Estimates, from a fitted model

# ML-estimated highest phonon frequency [cm-1]
Rb3AuN8 = 1893
Rb0.85K0.15ErO2 = 512
Co1.41Sc1.59PO6 = 1014
CaRu0.8Pt0.2O3 = 686
Sr11C2N10 = 1712
YbCoSb = 229
YAsSe4 = 289
VHgTe3 = 261
Sb0.92P0.08 (space group Fd-3m) = 220
K0.95Rb0.05O2 = 1160
CsGaH8N2F6 = 2533
LaNi4P12 (space group Im-3, cubic) = 458
Yb2CoTeO6 = 704
TlCSiN = 1153
Mg4Nb2Te9 = 301
Zn0.2Mn2.8O4 = 668
SrTi(GeO3)3 = 937
Na4HgAs2 = 266
Ba3Ho2O6 = 573
GeTeAu = 189
Sr2AgSi3 = 396
Cr10Fe7 = 339
Dy5Se7 = 209
Ag3SbSe4 = 231